Estimated by a model fitted to DFT

Crystal  Space group  Case  Method  Result
InGaZnO4  P2/m  Cd in place of one Zn atom paired with a Sc_Zn substitution, an ordered alloy  surrogate HSE06  neutral binding energy 0.09 eV
cuprite Cu2O  -  Mn at an interstitial site and Sc substituting for Cu on neighbouring sites  surrogate HSE06  binding energy in the neutral charge state 0.68 eV
germanium  -  interstitial Be directly beside a single Si atom replacing Ge  ML-estimated HSE06  binding energy for all-neutral constituents 0.26 eV
litharge-type SnO  -  extra C atom between lattice sites next to Ti substituting for Sn  surrogate HSE06  energy released by the reaction Ti_Sn(0) + C_i(+2) → Ti_Sn–C_i(+2) 0.36 eV
diamond cubic Si  Fd-3m  Co on Si's site next to Sc on Si's site  ML-HSE06  neutral-state association energy 1.14 eV
tetragonal GeO2  -  K on Ge's site next to Nb on Ge's site  ML-estimated HSE06  binding energy for K_Ge(+1) + Nb_Ge(+1) → K_Ge–Nb_Ge(+2) 0.24 eV
hafnon (HfSiO4)  -  Y on the Hf sublattice in the first coordination shell of the P-on-O substitution  ML-predicted HSE06  energy gain upon P_O(+5) + Y_Hf(-1) → P_O–Y_Hf(+4) 1.95 eV
rutile SnO2  P42/mnm  complex of chlorine at an oxygen site and germanium at a tin site  ML-HSE06  defect-pair binding energy for Cl_O(+2) + Ge_Sn(+1) → Cl_O–Ge_Sn(+3) 0.08 eV
h-BN  P63/mmc  Zr on the B sublattice in the first coordination shell of one Sr atom in place of a host B atom  estimated HSE06  fixed-charge binding energy for Sr_B(-1) + Zr_B(+1) → Sr_B–Zr_B(0) 1.8 eV
cubic Sc2O3  Ia-3  hydrogen atom at an interstitial site beside tellurium at an oxygen site  estimated HSE06  complex binding energy, Te_O(+4) + H_i(+1) → Te_O–H_i(+5) -0.65 eV
zinc-blende CdTe  -  1NN complex of substitutional C on the Cd site with P occupying one Te site  ML-estimated HSE06  binding energy for C_Cd(+2) + P_Te(-1) → C_Cd–P_Te(+1) 0.92 eV
monoclinic ZrO2  -  first-neighbour pair formed by P occupying one Zr site and the Na_i defect  surrogate HSE06  equilibrium binding energy at the conduction band's bottom 1.4 eV
zinc-blende GaP  -  Al_Ga-Cr_i pair  estimated HSE06  complex binding energy, Al_Ga(0) + Cr_i(+1) → Al_Ga–Cr_i(+1) 0.12 eV
bixbyite In2O3  -  complex of interstitial Be and interstitial H  ML-predicted HSE06  stabilization energy of the pair in Be_i(+2) + H_i(+1) → Be_i–H_i(+3) -0.59 eV
anatase TiO2  -  nearest-neighbour pair of Sr on the Ti sublattice and one F atom in place of a host O atom  ML-estimated HSE06  complex binding energy for total charge -1 0.42 eV
cubic GaAs  -  Y on Ga's site next to a vacancy of Ga  estimated HSE06  binding energy (Fermi level at the conduction band's bottom) 0.32 eV
beta-Ga2O3  C2/m  nearest-neighbor pair of a S_O substitution and Mo substituting for Ga  ML-predicted HSE06  binding energy (positive if they attract) (Mo_Ga(+2) + S_O(+4) → Mo_Ga–S_O(+6)) -1.97 eV
o-HfO2  Pca21  nearest-neighbor pair of a nickel atom at an interstitial site and a fluorine interstitial  surrogate HSE06  binding energy associated with F_i(-1) + Ni_i(-2) → F_i–Ni_i(-3) 0.3 eV
beta-Si3N4  P63/m  C_N-P_N pair  estimated HSE06  fixed-charge binding energy (q = -3) -0.61 eV
wurtzite AlN  -  nearest-neighbor pair of a Be_i interstitial and Cl substituting for N  surrogate HSE06  fixed-charge binding energy (q = +4) -1.83 eV
ZrSiO4  I41/amd  one Ca atom in place of a host Zr atom directly beside W on the Zr sublattice  surrogate HSE06  binding energy for Ca_Zr(0) + W_Zr(+2) → Ca_Zr–W_Zr(+2) 0.21 eV
zinc-blende GaSb  -  nearest-neighbour pair of Re at a site normally held by Ga and Be substituting for Ga  surrogate HSE06  complex binding energy for total charge +1 0.34 eV
rock-salt MgO  -  nearest-neighbor pair of Nb substituting for Mg and Na in place of one Mg atom  ML-predicted HSE06  binding energy (positive if they attract) (Na_Mg(-1) + Nb_Mg(+3) → Na_Mg–Nb_Mg(+2)) 1.25 eV
rhombohedral perovskite LaAlO3  -  N on the O sublattice as a nearest neighbour of Co at an interstitial site  estimated HSE06  binding energy (positive if they attract) (Fermi level at mid-gap) 0.84 eV
zinc-blende ZnS  -  Mg_Zn-Be_i complex  ML-predicted HSE06  binding energy (positive if they attract) (between neutral defects) 0.17 eV
4H-SiC  P6_3mc  complex formed by Li at an interstitial site and a vanadium-on-C substitution  estimated HSE06  binding energy Eb for (vanadium_{C}-Li_{i})⁰ formed from vanadium_{C}⁻ + Li_{i}⁺ (positive if bound) 1.34 eV
α-quartz SiO2  P3221  yttrium replacing a silicon atom beside nitrogen on the oxygen site  ML-estimated HSE06  E_B (neutral) 1.69 eV
hexagonal GaN  -  complex of molybdenum on the gallium site and tellurium on the nitrogen site  surrogate HSE06  binding energy (positive if they attract) (between neutral defects) 0.81 eV
bulk 2H-MoS2  -  1NN complex of Si substituting for Mo with I substituting for S  ML-predicted HSE06  neutral binding energy 1.8 eV
θ-Al2O3  -  Ga_Al-N_O pair  ML-HSE06  pair binding energy at total charge +3 -0.11 eV
tetragonal SrTiO3  -  Na at a Sr site paired with substitutional W on the Sr sublattice  surrogate HSE06  charge-conserving binding energy for Na_Sr(-1) + W_Sr(+4) → Na_Sr–W_Sr(+3) 0.23 eV
cubic CaF2  -  Y substituting for Ca beside Ti in place of one Ca atom  surrogate HSE06  binding energy associated with Ti_Ca(0) + Y_Ca(-1) → Ti_Ca–Y_Ca(-1) 0.51 eV